{"formula": "LiMgSi2Ge2", "sg": "R3m, rhombohedral", "case": "(10-11) face", "xc": "ML-RPBE", "RPBE-calculated adsorption energy E_ads for COOH [eV]": -1.1}
{"formula": "Au7Rh3", "sg": "P63mc, hexagonal", "case": "(10-10) face", "xc": "ML-r2SCAN meta-GGA", "S adsorption energy (r2SCAN) [eV]": -1.3}
{"formula": "Y3Ni2Cu", "sg": "P4/mmm", "case": "(100) surface", "xc": "ML-RPBE", "RPBE-calculated adsorption energy E_ads for CO [eV]": -2.0}
{"formula": "Cs4OsH6", "sg": "Im-3m", "case": "(110) surface", "xc": "ML-r2SCAN meta-GGA", "O adsorption energy (r2SCAN) [eV]": -0.1}
{"formula": "PdHf8Ge4Sb8", "sg": "R3m", "case": "(0001) surface", "xc": "ML-r2SCAN meta-GGA", "F adsorption energy (r2SCAN) [eV]": -0.2}
{"formula": "ZnIrTe", "sg": "F-43m, cubic", "case": "(110) face", "xc": "ML-BEEF-vdW, on RPBE's structures", "CO adsorption energy (BEEF-vdW) [eV]": -1.6}
{"formula": "HfOsAs", "sg": "P31m", "case": "(10-10) surface", "xc": "ML-BEEF-vdW, on RPBE's structures", "BEEF-vdW hydrogen adsorption energy E_ads [eV]": -0.8}
{"formula": "Na2PbO2", "sg": "Pbcn, orthorhombic", "case": "(001) face", "xc": "ML-RPBE", "RPBE-calculated adsorption energy E_ads for CO [eV]": -0.3}